Students should remember that HfAl1.42Zn1.58 has an ML-estimated enthalpy of formation from the elements of -0.49 eV/atom.